# A fitted model's guesses for materials that may not exist

an ML model of a dielectric-dependent hybrid + SOC run on CaZrO3/Ca0.5Pb0.5Hf0.75Ti0.25O3 on SrTiO3(001) (remark: this method failed a lab check) finished: hole barrier from the first layer into the second = -1.62 eV
ML-DFT (r2SCAN) run on amorphous SiO2/HfO2 with an oxide layer of 75% Y and 25% Mg (remark: a learned potential made the glass; this method failed a lab check; the HfO2 is largely crystalline) finished: threshold shift = -0.390 V